Estimates from a network trained on simulations for real and hypothetical materials (not calculations):

Task: estimate the ML-r2SCAN+rVV10 with HSE06 band edges result for rhombohedral IGZO(11-20) contacted by L21 Co2FeAl(100) (remark: this method failed a lab check).
Answer: n-type Schottky barrier height 0.10 eV

Task: estimate the ML-r2SCAN+rVV10 with HSE06 band edges result for Fm-3m Ag(110) on I41/a BaMoO4(001) (remark: this method failed a lab check).
Answer: n-type Schottky barrier height 1.00 eV

Q: What does ML-r2SCAN+rVV10 with HSE06 band edges give for P-6m2 ZrTe(10-10) on R-3m LaCuO2(01-12) (remark: this method failed a lab check)?
A: The n-type Schottky barrier height is 2.56 eV.

Task: estimate the ML-r2SCAN+rVV10 with HSE06 band edges result for Pm-3m YPd3(100) on Pnma YF3(101) (remark: this method failed a lab check).
Answer: n-type Schottky barrier height 3.01 eV

Task: estimate the ML-r2SCAN+rVV10 with HSE06 band edges result for I41/amd Mo2N(001) on P-3m1 CaCd2As2(0001) (remark: this method failed a lab check).
Answer: n-type Schottky barrier height 0.23 eV

Q: What does ML-r2SCAN+rVV10 with HSE06 band edges give for Fm-3m Ag(100) on Fd-3m Co3O4(100) (remark: this method failed a lab check)?
A: The n-type Schottky barrier height is 1.33 eV.

Task: estimate the ML-r2SCAN+rVV10 with HSE06 band edges result for tetragonal lead chlorofluoride (001) contacted by cubic MgAu(100) (remark: this method failed a lab check).
Answer: n-type Schottky barrier height 0.34 eV

Q: What does ML-r2SCAN+rVV10 with HSE06 band edges give for orthorhombic sodium pentasulfide (011) contacted by tetragonal tin(110), coincidence cell 2 (remark: this method failed a lab check)?
A: The n-type Schottky barrier height is 1.60 eV.

Q: What does ML-r2SCAN+rVV10 with HSE06 band edges give for stannite Cu2CdSnTe4(001) contacted by cubic lutetium monosulfide (100) (remark: this method failed a lab check)?
A: The n-type Schottky barrier height is 0.17 eV.

Q: What does ML-r2SCAN+rVV10 with HSE06 band edges give for I4/mmm Pt2Si(112) on I41/a NbO2(101) (remark: this method failed a lab check)?
A: The n-type Schottky barrier height is 0.49 eV.

Task: estimate the ML-r2SCAN+rVV10 with HSE06 band edges result for tetragonal Si3Ge(112) [diamond structure (110)] contacted by hexagonal chromium antimonide (10-11) (remark: this method failed a lab check).
Answer: n-type Schottky barrier height 0.54 eV

Q: What does ML-r2SCAN+rVV10 with HSE06 band edges give for tetragonal AlInAs2(100) [zincblende (110)] contacted by orthorhombic FeAl6(100) (remark: this method failed a lab check)?
A: The n-type Schottky barrier height is 0.59 eV.

Task: estimate the ML-r2SCAN+rVV10 with HSE06 band edges result for P213 RhSi(100) on Pmc21 AlGaN2(010) [wurtzite (10-10)], fit 2 (remark: this method failed a lab check).
Answer: n-type Schottky barrier height 1.96 eV

Task: estimate the ML-r2SCAN+rVV10 with HSE06 band edges result for Pm-3m LaPd3(111) on P-43m Cu3TaS4(100) (remark: this method failed a lab check).
Answer: n-type Schottky barrier height 0.78 eV

Task: estimate the ML-r2SCAN+rVV10 with HSE06 band edges result for P-6m2 MoP(10-10) on Pm-3m BaSnO3(100) (remark: this method failed a lab check).
Answer: n-type Schottky barrier height -0.24 eV

Task: estimate the ML-r2SCAN+rVV10 with HSE06 band edges result for rhombohedral strontium cyanamide (01-12) contacted by cubic niobium-tin(110) (remark: this method failed a lab check).
Answer: n-type Schottky barrier height 1.26 eV

Task: estimate the ML-r2SCAN+rVV10 with HSE06 band edges result for rhombohedral molybdenum disulfide (0001) contacted by orthorhombic platinum silicide (011) (remark: this method failed a lab check).
Answer: n-type Schottky barrier height 0.49 eV

Q: What does ML-r2SCAN+rVV10 with HSE06 band edges give for Sc3GaO6(110) (Cmc2_1) contacted by fcc silver(100) (remark: this method failed a lab check)?
A: The n-type Schottky barrier height is 2.20 eV.

Task: estimate the ML-r2SCAN+rVV10 with HSE06 band edges result for Fm-3m HfN(100) on Pm-3m Ca3PN(100), fit 3 (remark: this method failed a lab check).
Answer: n-type Schottky barrier height 0.69 eV

Q: What does ML-r2SCAN+rVV10 with HSE06 band edges give for rhombohedral sodium bifluoride (01-12) contacted by hexagonal tungsten mononitride (10-10) (remark: this method failed a lab check)?
A: The n-type Schottky barrier height is 3.77 eV.

Q: What does ML-r2SCAN+rVV10 with HSE06 band edges give for trigonal SrMg2N2(0001) contacted by hexagonal nickel arsenide (10-10) (remark: this method failed a lab check)?
A: The n-type Schottky barrier height is 2.02 eV.

Task: estimate the ML-r2SCAN+rVV10 with HSE06 band edges result for PbFCl-type lanthanum fluorosulfide (001) contacted by tetragonal zirconium silicon selenide (001) (remark: this method failed a lab check).
Answer: n-type Schottky barrier height 0.35 eV

Task: estimate the ML-r2SCAN+rVV10 with HSE06 band edges result for rhombohedral bismuth telluride (0001) contacted by CrB-type nickel monoboride (111) (remark: this method failed a lab check).
Answer: n-type Schottky barrier height -0.67 eV

Task: estimate the ML-r2SCAN+rVV10 with HSE06 band edges result for trigonal GST(0001) contacted by tetragonal tin(100) (remark: this method failed a lab check).
Answer: n-type Schottky barrier height -0.01 eV

Task: estimate the ML-r2SCAN+rVV10 with HSE06 band edges result for tetragonal platinum(II) sulfide (101) contacted by hexagonal magnesium(0001) (remark: this method failed a lab check).
Answer: n-type Schottky barrier height 0.64 eV

Q: What does ML-r2SCAN+rVV10 with HSE06 band edges give for zircon-type hafnium silicate (101) contacted by C15 HfMo2(100), coincidence cell 2 (remark: this method failed a lab check)?
A: The n-type Schottky barrier height is 2.75 eV.

Task: estimate the ML-r2SCAN+rVV10 with HSE06 band edges result for Fm-3m LaS(100) on F-43m NbFeSb(100) (remark: this method failed a lab check).
Answer: n-type Schottky barrier height 0.41 eV

Q: What does ML-r2SCAN+rVV10 with HSE06 band edges give for monoclinic magnesium metagermanate (110) contacted by tetragonal PaAs2(001) (remark: this method failed a lab check)?
A: The n-type Schottky barrier height is 0.60 eV.

Q: What does ML-r2SCAN+rVV10 with HSE06 band edges give for vacancy-ordered double perovskite cesium zirconium chloride (100) contacted by cubic ytterbium(100), coincidence cell 4 (remark: this method failed a lab check)?
A: The n-type Schottky barrier height is 0.52 eV.

Task: estimate the ML-r2SCAN+rVV10 with HSE06 band edges result for Fm-3m Ag(110) on R3m InSe(0001), fit 2 (remark: this method failed a lab check).
Answer: n-type Schottky barrier height -0.28 eV

Task: estimate the ML-r2SCAN+rVV10 with HSE06 band edges result for Fm-3m TiN(100) on Ama2 Ba2GeSe4(100) (remark: this method failed a lab check).
Answer: n-type Schottky barrier height 0.37 eV

Task: estimate the ML-r2SCAN+rVV10 with HSE06 band edges result for chalcopyrite silver aluminum telluride (101) contacted by fcc copper(100) (remark: this method failed a lab check).
Answer: n-type Schottky barrier height 1.05 eV